Estimated by a model fitted to DFT

ML-HSE06 predicts that the Ge_Si-O_Si pair in 4H-SiC has an energy lowering upon pairing, Ge_Si(0) + O_Si(-1) → Ge_Si–O_Si(-1) of 0.26 eV.